Estimates for ideal, clean interfaces

Formula	Functional	Remark	Result
monoclinic PbTi3O7(100)/tetragonal RbAgO(110) interface	estimated r2SCAN+rVV10	-	work of separation (WoS) 0.81 J/m2
P-3m1 TiSe2(0001) on F-43m InP(100)	estimated r2SCAN+rVV10	this method failed a lab check: work of separation	work of separation (WoS) 0.41 J/m2
cubic YH2(111)/cubic Ni3Ge(111) interface	estimated r2SCAN+rVV10	-	work of separation (WoS) 2.46 J/m2
Pnma K2SO4(100) on R-3m Al4C3(0001)	estimated r2SCAN+rVV10	-	work of separation (WoS) 0.43 J/m2
TiSi2(001) [Fddd]/rhombohedral ZnGeO3(0001) interface	estimated r2SCAN+rVV10	this method failed a lab check: work of separation	work of separation (WoS) 1.49 J/m2
hexagonal WC(11-20)/orthorhombic VB(010) interface	estimated r2SCAN+rVV10	-	work of separation (WoS) 5.75 J/m2
Pa-3 PdSb2(100) on Pm-3m LaMg(100)	estimated r2SCAN+rVV10	-	work of separation (WoS) 2.23 J/m2
delafossite PtCoO2(11-20)/orthorhombic BaPd(010) interface	estimated r2SCAN+rVV10	-	work of separation (WoS) 2.17 J/m2
hexagonal Cd(10-10)/cubic Ir(111) interface	estimated r2SCAN+rVV10	-	work of separation (WoS) 3 J/m2
tetragonal Cr5B3(001)/orthorhombic Ru5Si3(010) interface	estimated r2SCAN+rVV10	-	work of separation (WoS) 5.61 J/m2
Pu2C3-type Y2C3(100)/orthorhombic BiInO3(110) interface	estimated r2SCAN+rVV10	this method failed a lab check: work of separation	work of separation (WoS) 2.14 J/m2
cubic AuZn(110)/spinel MgSc2S4(110) interface	estimated r2SCAN+rVV10	this method failed a lab check: work of separation	work of separation (WoS) 0.9 J/m2
delafossite PtCoO2(01-12)/CaF2-type NiSi2(111) interface	estimated r2SCAN+rVV10	-	work of separation (WoS) 2.22 J/m2
α-Co2Si(101)/orthorhombic Nb3B4(001) interface	estimated r2SCAN+rVV10	-	work of separation (WoS) 5.02 J/m2
scheelite HfGeO4(112)/orthorhombic Ba2ZnAs2(010) interface	estimated r2SCAN+rVV10	-	work of separation (WoS) 1.14 J/m2
tetragonal Pd4Se(001)/cubic Sc4C3(110) interface	estimated r2SCAN+rVV10	this method failed a lab check: work of separation	work of separation (WoS) 3.69 J/m2
tetragonal Mo5Si3(100)/cubic LaP(100) interface	estimated r2SCAN+rVV10	this method failed a lab check: work of separation	work of separation (WoS) 2.52 J/m2
Pm-3m PrB6(111) on Fm-3m TiC(100)	estimated r2SCAN+rVV10	-	work of separation (WoS) 1.86 J/m2
orthorhombic Ge2ON2(110)/rhombohedral CdCN2(01-12) interface	estimated r2SCAN+rVV10	-	work of separation (WoS) 1.25 J/m2
R-3c Ni3C(11-23) on P4/mmm PdHg(101)	estimated r2SCAN+rVV10	-	work of separation (WoS) 2.84 J/m2
cubic YB12(110)/C15 PrPt2(110) interface	estimated r2SCAN+rVV10	-	work of separation (WoS) 4.04 J/m2
B2 SmRh(111)/zinc-blende BN(111)B interface	estimated r2SCAN+rVV10	this method failed a lab check: work of separation	work of separation (WoS) 3.47 J/m2
B2 HoHg(100)/orthorhombic ZnSiN2(010) interface	estimated r2SCAN+rVV10	this method failed a lab check: work of separation	work of separation (WoS) 3.31 J/m2
tetragonal TiAl3(101)/tetragonal ZnF2(101) interface	estimated r2SCAN+rVV10	this method failed a lab check: work of separation	work of separation (WoS) 1.92 J/m2
β-TeO3(01-12)/hexagonal GaS(0001) interface	estimated r2SCAN+rVV10	-	work of separation (WoS) 0.46 J/m2
α-Ti3AlC2(0001)/SnSe(100) [Pnma] interface	estimated r2SCAN+rVV10	this method failed a lab check: work of separation	work of separation (WoS) 2.82 J/m2
P4/mmm TaRu(110) on P-6m2 ZrTe(10-10)	estimated r2SCAN+rVV10	-	work of separation (WoS) 1.8 J/m2
tetragonal Mo2N(001)/tetragonal TiAl3(001) interface	estimated r2SCAN+rVV10	-	work of separation (WoS) 3.71 J/m2
In(101)/spinel-structured ZnAl2O4(001) interface	estimated r2SCAN+rVV10	this method failed a lab check: a work of adhesion's change between two substrates	interfacial cleavage energy 0.49 J/m2
3C-Ag(100)/rhombohedral MgCN2(11-20) interface	estimated r2SCAN+rVV10	this method failed a lab check: work of separation	work of separation (WoS) 0.63 J/m2
trigonal SrMg2As2(10-11)/rhombohedral Ba2NF(0001) interface	estimated r2SCAN+rVV10	-	work of separation (WoS) 0.82 J/m2
monoclinic NbTe2(20-1)/orthorhombic ScAlN2(100) [wurtzite (11-20)] interface	estimated r2SCAN+rVV10	this method failed a lab check: work of separation	work of separation (WoS) 0.75 J/m2